| Crystal | Symmetry | Theory | Bulk modulus B0 [GPa] |
|---|---|---|---|
| Sr5Zn5O14 (strontium zinc oxide) | No. 164 | ML-DFT (r2SCAN) | 106 |